crystal; space group; functional; magnitude of the valence-band spin splitting [meV]
C6H15Cl3O7; P21; ML-r²SCAN + spin-orbit coupling; 0.05
triclinic C₁₄H₁₄N₁₂O₆Be; P1̄; ML-r²SCAN + spin-orbit coupling; 0.00
Cs3KCl4; Cmmm; ML-r²SCAN + spin-orbit coupling; 0.00
triclinic CaTiCO₅; P1; ML-r²SCAN + spin-orbit coupling; 0.01
triclinic Ga₄(Te₄O₁₀)(SeO₄)₄; P1̄; ML-r²SCAN + spin-orbit coupling; 0.00
monoclinic magnesium aluminum chloride (MgAl₂Cl₈); C2/c; ML-r²SCAN + spin-orbit coupling; 0.00
orthorhombic RbNbO(SO₄)₂; P2₁2₁2₁; ML-r²SCAN + spin-orbit coupling; 0.19
MgTl2PdBr2F4; P21/m; ML-r²SCAN + spin-orbit coupling; 0.00
monoclinic C₁₀H₈CdN₂O₂S₂; P2₁/c; ML-r²SCAN + spin-orbit coupling; 0.00
orthorhombic potassium copper protactinium selenide (KCuPaSe₃); Cmcm; ML-r²SCAN + spin-orbit coupling; 0.01
B3SbO7; Cmcm; ML-r²SCAN + spin-orbit coupling; 0.00
orthorhombic yttrium sodium fluoride (YNa₂F₅); Pnma; ML-r²SCAN + spin-orbit coupling; 0.00
C14H8N6S2; P-1; ML-r²SCAN + spin-orbit coupling; 0.00
rhombohedral Ti₈Ga₄Bi₃SbPd₈; R3m; ML-r²SCAN + spin-orbit coupling; 1.93
tetragonal strontium nickel gold oxide (Sr₄NiAu₂O₈); I4/mmm; ML-r²SCAN + spin-orbit coupling; 0.00
cubic cesium sodium titanium antimonide (Cs₄Na₄TiSb₄); Fd3̄m; ML-r²SCAN + spin-orbit coupling; 0.00
Ge4SiS6; Cc; ML-r²SCAN + spin-orbit coupling; 5.59
triclinic beryllium indium telluride (BeIn₂Te₄); P1̄; ML-r²SCAN + spin-orbit coupling; 0.02
tetragonal double perovskite Ba₂HoTaO₆; -; ML-r²SCAN + spin-orbit coupling; 0.00
Li2InGaO4; I-4; ML-r²SCAN + spin-orbit coupling; 0.02
orthorhombic CaLaAgS₂Se; Cmcm; ML-r²SCAN + spin-orbit coupling; 0.00
tetragonal thallium uranium telluride (Tl₄UTe₅); I4/m; ML-r²SCAN + spin-orbit coupling; 0.00
orthorhombic calcium gallium sulfide (CaGa₄S₇); Pmn2₁; ML-r²SCAN + spin-orbit coupling; 0.14
monoclinic francium copper silver sulfide (FrCuAg₂S₂); C2/m; ML-r²SCAN + spin-orbit coupling; 0.00